Estimated by a model fitted to DFT

At the ML-r2SCAN+rVV10 level, cubic LaN(100) on top of cubic CaO(100) shows a work of separation of 0.58 J/m². At the ML-r2SCAN+rVV10 level, Ni(111) on MoO2(010) (tugarinovite structure) (remark: this method has passed no lab check, and failed one on pairs that react) shows a work of separation of 1.85 J/m². At the ML-r2SCAN+rVV10 level, the interface between CuPd(110) and LaGaO3(120) (remark: this method failed a lab check: a work of adhesion's change between two substrates) shows a work of separation of 1.37 J/m². At the ML-r2SCAN+rVV10 level, tetragonal RuO2(100) on top of hexagonal Pd2Ge(10-10) shows a work of separation of 1.73 J/m².